ML estimates (not calculations)

When InZn$_3$PSe$_3$ (R3m) (temperature: 300) is calculated with ML-r²SCAN+rVV10, the average LTC at 300 K excluding isotope scattering, from r2SCAN Boltzmann transport calculations is 14.1 W/m·K. When an amorphous SiO$_2$/HfO$_2$ stack with an oxide layer whose cations are 75% zirconium and 25% lanthanum is calculated with ML-DFT-r2SCAN (remark: a learned potential made the glass; this method failed a lab check; the HfO2 is largely crystalline), the ΔV$_{th}$ is -0.257 V. We ran ML-DFT-r2SCAN on Li4In2GaBiO8 (P21/c) and found that its shear modulus is 54 GPa. When Li$_2$SiMgO$_4$ (P2/m) is calculated with ML-DFT-r2SCAN, the formation energy per atom is -2.69 eV atom⁻¹. When the (10$\bar{1}$0) face of gallium ruthenium antimonide (Ga$_4$Ru$_7$Sb$_6$) (P$\bar{6}$m2) is calculated with ML-DFT-r2SCAN, the E$_{vac}$ − E$_F$ is 4.56 eV. When magnesium manganese iron oxide (MgMnFeO$_4$) (P4$_1$22) is calculated with ML-r²SCAN+U and HSE06, the high-frequency dielectric constant ε$_∞$ is 4.42. When the InGaSb$_2$ (100) [zincblende (110)]/Zr$_2$N$_2$S (0001) heterojunction is calculated with ML-r²SCAN+rVV10 with HSE06 band edges, the E$_v$(film) - E$_v$(substrate) is 1.26 eV. We ran ML-r²SCAN+rVV10 on non-crystalline 59.3ZnO·23.5B$_2$O$_3$·17.3TiO$_2$ (remark: a learned potential made the glass) and found that its per-atom formation energy is -2.27 eV atom⁻¹. We ran ML-DFT-r2SCAN on Pd4PtZn5 (P4/mmm) and found that its shear modulus is 58 GPa. When La$_3$NbGe$_4$Sb$_9$RuRh$_{18}$ (C2) is calculated with ML-DFT-r2SCAN, the plasma energy ħω_p is 2.04 eV. When Si$_2$N$_2$O (010) (sinoite structure) with a K (110) overlayer is calculated with ML-r²SCAN+rVV10 (remark: this method failed a lab check), the work of separation is 1.19 J/m2. When sodium magnesium cobalt hydride (NaMgCoH$_6$) (F$\bar{4}$3m) is calculated with ML-DFT-HSE06, the estimated band gap E$_g$ is 4.36 eV.